Within ML-r²SCAN, Rb2ZnSbH in P21/m is found to have a lattice contribution to the thermal conductivity at room temperature (directional average, single isotope per element, r2SCAN + BTE) of 1.2 W/(m·K).
TaOF<sub>3</sub> (tantalum oxytrifluoride) in #63 (300 K) was studied in ML-r²SCAN+rVV10, where its lattice thermal conductivity κ<sub>l</sub> in the absence of isotopic disorder equals 6 W/(m·K).
NaSbI4 in P2/c (temperature: 300) was studied in ML-r²SCAN+rVV10, where its lattice contribution to the thermal conductivity at room temperature (directional average, single isotope per element, r2SCAN + BTE) equals 0.5 W/(m·K).
Mn<sub>2</sub>TiSc<sub>4</sub>HfS<sub>12</sub> in #19 (temperature: 300) was studied in ML-r²SCAN+rVV10, where its lattice contribution to the thermal conductivity at room temperature (directional average, single isotope per element, r2SCAN + BTE) equals 1.6 W/(m·K).
Within ML-r²SCAN, Ra<sub>2</sub>CuAs<sub>2</sub>O<sub>8</sub> in #36 (300 K) is found to have a lattice thermal conductivity κ<sub>l</sub> in the absence of isotopic disorder of 1.6 W/(m·K).
Within ML-r²SCAN, Ga<sub>4</sub>MgTeP<sub>6</sub> in #24 is found to have a lattice contribution to the thermal conductivity at room temperature (directional average, single isotope per element, r2SCAN + BTE) of 13 W/(m·K).
Within ML-r²SCAN+rVV10, Bi2Te2S in R-3m (at 300 K) is found to have a lattice thermal conductivity κ<sub>l</sub> in the absence of isotopic disorder of 2.0 W/(m·K).
CuRbTe in #190 (300 K) was studied in ML-r²SCAN, where its lattice thermal conductivity κ<sub>l</sub> in the absence of isotopic disorder equals 1.6 W/(m·K).
Within ML-r²SCAN+U, SiO2F in C2/c (at 300 K) is found to have a lattice thermal conductivity κ<sub>l</sub> in the absence of isotopic disorder of 9 W/(m·K).
Within ML-r²SCAN, Sm2Ac2O7 in Fd-3m (at 300 K) is found to have a lattice thermal conductivity κ<sub>l</sub> in the absence of isotopic disorder of 2.8 W/(m·K).
Hg<sub>2</sub>Zn<sub>6</sub>MgSe<sub>3</sub>S<sub>6</sub> in #36 was studied in ML-r²SCAN+rVV10, where its lattice contribution to the thermal conductivity at room temperature (directional average, single isotope per element, r2SCAN + BTE) equals 2.4 W/(m·K).
Within ML-r²SCAN+rVV10, Pb<sub>10</sub>Cd<sub>2</sub>Ba<sub>3</sub>Cs<sub>10</sub>S<sub>20</sub> in #12 (temperature: 300) is found to have a lattice contribution to the thermal conductivity at room temperature (directional average, single isotope per element, r2SCAN + BTE) of 0.5 W/(m·K).
GaGe<sub>2</sub>Si<sub>4</sub>As in #160 (temperature: 300) was studied in ML-r²SCAN, where its lattice contribution to the thermal conductivity at room temperature (directional average, single isotope per element, r2SCAN + BTE) equals 60 W/(m·K).
Within ML-r²SCAN, NaCoO<sub>2</sub> (sodium cobalt oxide) in #227 (temperature: 300) is found to have a lattice contribution to the thermal conductivity at room temperature (directional average, single isotope per element, r2SCAN + BTE) of 28 W/(m·K).
BeO (beryllium oxide) in #140 (300 K) was studied in ML-r²SCAN, where its lattice thermal conductivity κ<sub>l</sub> in the absence of isotopic disorder equals 164 W/(m·K).
Be<sub>2</sub>MgBr<sub>6</sub> in #60 (temperature: 300) was studied in ML-r²SCAN, where its lattice contribution to the thermal conductivity at room temperature (directional average, single isotope per element, r2SCAN + BTE) equals 0.6 W/(m·K).